Calculated results with some random noise added

* α-quartz SiO₂, carbon incorporated on the oxygen sublattice next to magnesium incorporated on the silicon sublattice (C_O–Mg_Si): approximate hybrid DFT (HSE06) (remark: C_O–Mg_Si(+2) has rearranged away from the named sites; C_O–Mg_Si(+2) may not be converged; the host may rearrange around Mg_Si(0)) binding energy E_b for (C_O-Mg_Si)•• formed from C_O•• + Mg_Si× (positive if bound) 8.17 eV
* monoclinic HfO2 (P21/c), Y on Hf's site next to Y on Hf's site: approximate hybrid DFT (HSE06) binding energy E_b for neutral defects (positive if bound) 0.2 eV
* alpha-Al₂O₃ (R3̄c), carbon incorporated on the oxygen sublattice next to carbon incorporated on the oxygen sublattice (C_O–C_O): approximate hybrid DFT (HSE06) (remark: a level of C_O–C_O may be missing) binding energy E_b for (C_O-C_O)× formed from C_O× + C_O× (positive if bound) 3.7 eV
* 4H-SiC, carbon-on-silicon antisite next to phosphorus incorporated on the silicon sublattice (C_Si–P_Si): approximate hybrid DFT (HSE06) binding energy E_b for neutral defects (positive if bound) 0.66 eV
* cubic GaAs, arsenic-on-gallium antisite next to beryllium incorporated on the gallium sublattice (As_Ga–Be_Ga): approximate hybrid DFT (HSE06) binding energy E_b for (As_Ga-Be_Ga)× formed from As_Ga• + Be_Ga′ (positive if bound) 0.42 eV
* wurtzite GaN (P63mc), vacancy of N next to interstitial H: approximate hybrid DFT (HSE06) binding energy E_b for E_F at the CBM (positive if bound) 2.11 eV
* hexagonal BN, oxygen incorporated on the nitrogen sublattice next to silicon incorporated on the boron sublattice (O_N–Si_B): approximate hybrid DFT (HSE06) binding energy E_b for (O_N-Si_B)• formed from O_N• + Si_B× (positive if bound) 0.49 eV
* diamond-cubic Ge (Fd-3m), C on Ge's site next to C on Ge's site: approximate hybrid DFT (HSE06) binding energy E_b for neutral defects (positive if bound) -1.34 eV